Hf–Si–O–N glass (26.1 at.% Hf, 11.7 at.% Si, 35.5 at.% O and 26.7 at.% N) by ML-r2SCAN with HSE06's shift (remark: a learned potential made the glass; this method failed a lab check) → estimated Eg (Tauc) 3.73 eV
AlN4PZn2 (space group Pmn21, No. 31) by ML-hybrid DFT (HSE06) → optical permittivity ε_opt 4.55
Pd3Si4 (space group Pnma), (001) surface by ML-DFT (r2SCAN) → vacuum work function 4.67 eV
In0.4375Ga0.5625P/Al0.6875Ga0.3125As0.4375P0.5625 on AlAs0.375P0.625(001) by ML-HSE06 + spin-orbit coupling (remark: this method failed a lab check) → CBO (Al0.6875Ga0.3125As0.4375P0.5625 − In0.4375Ga0.5625P) -0.21 eV